ML estimates for materials that may not exist

* Ti5Fe2GeC5 (space group P4/mmm): ML-r2SCAN largest local moment 2.3 μ_B
* C$_{6}$H$_{8}$Cu$_{2}$Br$_{2}$O$_{2}$ (space group P-1): ML-r2SCAN+rVV10 energy separation between the two highest valence bands 0.03 eV
* ScGe(001) on a BaAg$_{5}$(11-21) substrate: ML-r2SCAN+rVV10 work function of the film minus that of the substrate 0.2 eV
* Li2Zr2Rh2TlSb (space group I-42d): ML-r2SCAN+rVV10 n-type DOS effective mass 3 m_e
* Ca4Rh2MgIr (space group R-3m): ML-r2SCAN electronic DOS g(E$_{F}$) 0.41 per eV per atom
* RbNaFeBiSe4 (space group C2/m): ML-r2SCAN+rVV10 and HSE06 RI 2.6
* Co$_{2}$CuSrF$_{8}$ (space group Cmmm), (010) slab, from the bulk band edges: ML-r2SCAN E$_{vac}$ − E$_{CBM}$ 5.3 eV
* Ga$_{6}$Na$_{8}$Si$_{6}$O$_{25}$ (space group R3): ML-HSE06 average volume per atom 14 Å³/atom
* SnNiLi$_{2}$ (space group F-43m): ML-r2SCAN atomisation energy per atom 3.0 eV atom⁻¹
* Sc$_{8}$V$_{12}$Si$_{9}$Sn$_{8}$Ge$_{3}$ (space group Cmmm): ML-r2SCAN largest local moment 1.2 μ_B
* Hg$_{8}$RbTe$_{12}$Se$_{2}$ (space group C2/c): ML-r2SCAN+rVV10 visible light transmittance of a 10 nm film 32 %
* CuInTmLi (space group P4/mbm): ML-r2SCAN density of states at the Fermi level 0.38 per eV per atom
* triclinic ZnGeS4 (space group P-1, no. 2): ML-r2SCAN with spin–orbit coupling r2SCAN band gap with spin-orbit coupling 2.0 eV
* HfInZn$_{2}$Y$_{4}$ (space group R-3m): ML-r2SCAN S-wave velocity V$_{S}$ 2.3 km/s
* LaSiI (space group P-3m1): ML-r2SCAN atomisation energy per atom 4.6 eV atom⁻¹
* Mg$_{23}$Y$_{6}$Sb (space group Fm-3m): ML-r2SCAN density of states at the Fermi level with spin-orbit coupling 0.57 per eV per atom
* CrScZrLuB$_{8}$ (space group Immm): ML-r2SCAN crystal density 6.4 g/cm³
* RbMnHP3O10 (space group C2), at 300 K: ML-r2SCAN+U lattice component of thermal conductivity (κ$_{l}$) 1.8 W/mK
* TiSeO$_{5}$ (space group P1): ML-r2SCAN atomisation energy per atom 4.7 eV atom⁻¹
* Nd2Ir7 (space group R-3m): ML-r2SCAN square root of the mean-square Fermi velocity 2.6 ×10⁵ m/s
* LiBSe$_{2}$ (space group I-42d): ML-r2SCAN+rVV10 largest phonon DOS gap 166 cm⁻¹
* HfMn$_{2}$Sr$_{3}$O$_{9}$ (space group P-3m1): ML-r2SCAN+U and HSE06 birefringence Δn 0.00
* SnSrOS (space group Pbcm): ML-r2SCAN+rVV10 shifted to the HSE06 gap optical absorption edge at 10 μm⁻¹ (direct transitions only) 3.5 eV
* W2GaC (space group P63/mmc), neutral Ga vacancy, Ga-rich: ML-r2SCAN Δμ$_{tot}$ 0.0 μ_B
* BiLaOSe$_{2}$ (space group P4/nmm), at 300 K: ML-r2SCAN+rVV10 median phonon MFP for thermal transport 9 nm
* AlSn2Se3 (space group I4/mmm): ML-r2SCAN+rVV10 total solar absorptance of an opaque surface 50 %
* CoTaSi (space group Pnma): ML-r2SCAN interband ε$_{2}$ at 1 eV 37
* NiY$_{2}$Si$_{3}$ (space group Pbam): ML-r2SCAN electronic DOS g(E$_{F}$) 0.39 per eV per atom
* W$_{6}$Pt$_{12}$Bi$_{9}$Cu$_{2}$V (space group C2/m): ML-r2SCAN formation enthalpy with spin-orbit coupling -0.1 eV atom⁻¹
* NbCs$_{2}$O$_{2}$S (space group C2/m): ML-r2SCAN+rVV10 predicted E$_{g}$^dir 1.4 eV
* KCoCrCl6 (space group P1): ML-r2SCAN+U+rVV10 shifted to the HSE06 gap long-wavelength birefringence 0.05
* MoGaGdO$_{6}$ (space group P31m): ML-r2SCAN shifted to the HSE06 gap V$_{d}$ 19